Calculated results with some random noise added

Crystal  System  Method  Remark  Result
bixbyite In<sub>2</sub>O<sub>3</sub>  Mo hopping between interstitial positions, triply positive, unpaired electrons: 3  approximate DFT (r2SCAN)  At the lowest form or the saddle a carrier is only weakly bound, and spreads over much of the supercell  migration barrier (in all three dimensions) 2.57 eV
polar orthorhombic HfO<sub>2</sub>  Zr hopping between interstitial positions, doubly positive, unpaired electrons: 2  approximate hybrid DFT (HSE06)  The search reached its limit of time before it had tried every likely hop, so a lower path is likelier than usual; r2SCAN's barrier changed by +0.51 eV from the smaller supercell to the larger, so it may not be converged in the cell's size; If the spin changes on the way, to 0 unpaired electrons, the barrier in r2SCAN could be as low as 2.00 eV; If the spin changes on the way, to 0 unpaired electrons, the barrier in HSE06 could be as low as 2.05 eV  migration barrier (within the (0 1 0) plane) 2.63 eV